These calculated values have been blurred a little, so none is exact

approximate hybrid DFT (HSE06) gives the scandium–zirconium complex (Sc<sub>Hf</sub>–Zr<sub>Hf</sub>) in monoclinic HfO<sub>2</sub> [P2<sub>1</sub>/c] a transition level above valence band (+1/0) of -0.17 eV.
approximate hybrid DFT (HSE06) predicts that the carbon–tin complex (C<sub>O</sub>–Sn<sub>Ga</sub>) in monoclinic Ga<sub>2</sub>O<sub>3</sub> has a binding energy (positive if they attract) (between neutral defects) of 0.96 eV.